## Co$_2$MnF$_8$(102) surface (I2$_1$2$_1$2$_1$), from the bulk band edges
ML-HSE06 results
ionisation energy: 9.0 eV